MoB₂(10−14)/Ni(111) interface; ML-r2SCAN+rVV10 (remark: this method failed a lab check); W_sep: 4.02 J m⁻²
CdF₂(111)/Sr(111) interface; ML-r2SCAN+rVV10 (remark: this method failed a lab check); W_sep: 2.02 J m⁻²
Pt₂Si(101)/Sr(111) interface; ML-r2SCAN+rVV10 (remark: this method failed a lab check); W_sep: 2.51 J m⁻²
MoO₂(−101)/W(110) interface; ML-r2SCAN+rVV10 (remark: this method failed a lab check); W_sep: 3.02 J m⁻²